Machine-learning estimates.

Ni2Cu3Zn3 (Imm2) by ML-r²SCAN => reflectance (550 nm) 59.9 %
MnW5Se12 (P-62m) by ML-r2SCAN+rVV10 => reflectance (550 nm) 35.7 %
FeGeAl2 (R-3m) by ML-r²SCAN => reflectance (550 nm) 52.1 %
BaSr2Sn6 (P4/mbm) by ML-r²SCAN => reflectance (550 nm) 57.9 %
PtGe3Sn (P21/m) by ML-r²SCAN => reflectance (550 nm) 61.9 %
Bi2ZnRhO6 (R3) by ML-r²SCAN => reflectance (550 nm) 21.5 %
Ca3Ir2Ga9 (Immm) by ML-r²SCAN => reflectance (550 nm) 53.9 %
ordered YMg0.5Zn1.5 (P-3m1) by ML-r²SCAN => reflectance (550 nm) 51.5 %